This document contains no calculations or measurements, only machine-learned estimates of what each named method would give. Some random noise has been added.

Next is the (F_Si + Y_Ge) complex in zinc-blende Si0.5Ge0.5 (an ordered alloy), where ML-HSE06 puts the pairing energy (> 0 is attractive) for neutral defects at about 3.89 eV.
The ML-HSE06 number for the total cluster binding energy of the dopant-decorated vacancy GaTe3V in Si (remark: all defects neutral) is about 9.8 eV.
The value we adopt for the ML-HSE06 cumulative binding energy of the ZnSe2V complex in germanium (Ge) (remark: all defects neutral) is 5.34 eV.
With the ML-HSE06 functional, the pairing energy for neutral pair from neutral constituents (positive means attraction) for Li at a substitutional site next to Te at a substitutional site (LiGe–TeGe) in α-germanium works out to about 2.7 eV.
In the case of Mn on Si's site next to Ta on Si's site in zinc-blende SiGe (F-43m, an ordered alloy), the association energy (neutral defects, energy cost of separating the pair) from ML-HSE06 is 1.0 eV.
